An Al-for-Sr substitution (Al(Sr)) in monoclinic Sr2GeO3 [P21/c, no. 14] was studied in ML-HSE06 hybrid DFT (remark: further charges may be stable), where its (0/1−) acceptor level above the valence band equals 2.84 eV.
Within ML-HSE06 hybrid DFT, an Y-for-Ag substitution (Y(Ag)) in triclinic AgGa3As2S2 [P1, no. 1] (remark: further charges may be stable) is found to have a (1+/0) donor level above the valence band of 1.40 eV.
Within ML-r2SCAN meta-GGA, Mg(NH2)F [Pmm2] (remark: without LO-TO splitting) is found to have an ω_max(Γ) of 3573 1/cm.
Within ML-r²SCAN+rVV10 with HSE06 band edges, KMgF3(100)/GaGeTe(0001), coincidence cell 2 is found to have a valence band offset (film relative to the substrate) of -4.47 eV.
Within ML-HSE06 hybrid DFT, triclinic NaMgScBe3WN6 [P1, no. 1] is found to have a predicted energy band gap of 3.33 eV.
the LuSi–AlN(0001) interface was studied in ML-r2SCAN meta-GGA, where its interfacial energy equals 1.83 J/m^2.
Within ML-r2SCAN meta-GGA, the monoclinic Ca2Ag3AsO6(510) surface [C2/m, no. 12] (from the bulk band edges) is found to have a valence band maximum below the vacuum level of 4.85 eV.
Ga2Se3(010)/LaTaO4(001) was studied in ML-r²SCAN+rVV10 with HSE06 band edges, where its valence band offset (film relative to the substrate) equals 2.54 eV.
Ag(111) on TiSi-ended Ti5Si3(10−11) (Mn5Si3 structure) was studied in ML-r²SCAN+rVV10 (remark: this method failed a lab check), where its ideal work of separation (W_sep) equals 2.29 J/m^2.
Within ML-r²SCAN with HSE06 band edges, a Ge-for-P substitution (Ge(P)) in orthorhombic ZnSnP14 [Pnma, no. 62] (remark: further charges may be stable) is found to have a (1+/0) donor level above the valence band of 0.26 eV.
amorphous Si0.8La0.2O1.38N0.35 on 4H-SiC was studied in ML-r²SCAN with hybrid band edges (remark: a learned potential made the glass; this method failed a lab check), where its conduction band offset (barrier for electrons) equals 2.25 eV.
Within ML-r2SCAN meta-GGA, tetragonal Si2S5 [I41/acd, no. 142] is found to have a directionally averaged lattice thermal conductivity κ_l at 300 K for a monoisotopic composition (Peierls–Boltzmann equation, r2SCAN) of 2.07 W/m·K.
Within ML-r2SCAN meta-GGA, orthorhombic K2AlF5·Tl2O [Cmcm, no. 63] is found to have an ε_s of 14.9.
monoclinic OsPt3Sb4 [P2/m, no. 10] was studied in ML-r2SCAN meta-GGA, where its plasma energy equals 5.36 eV.
a-Ge43Se31Si16Te10 was studied in ML-r²SCAN+rVV10 (remark: a learned potential made the glass), where its formation energy per atom equals -0.05 eV per atom.
Within ML-r²SCAN, quasi-harmonic to first order, Ag2AlS3 [Imm2] is found to have a r²SCAN orientation-averaged coefficient of linear thermal expansion at 300 K of 6.6 10⁻⁶/K.